Estimates, from a fitted model

compound | ML-estimated bulk modulus [GPa]
IrS4 (P63/mmc): 55
PClO2: 12.3
AgSrF3 (Pm-3m): 61
Dy0.25Eu0.75: 13.5
Tm0.95Ho0.05: 45.9
Li15Ge4: 28.8
Co0.97Ge0.1Sb1.9: 109
MgCa2H6 (P-3m1): 47.7
Fe2SrSe3: 35.6
AlZn4C3 (P63/mmc): 135
YbSrSi4As7: 58
Ga7Gd2Si (I4/mmm): 77
MnMo12Si3: 247
Sc1.89Zr0.3F2.11 (Pm-3m): 91
Zr2MnSe6: 38.2
PrHWO5: 89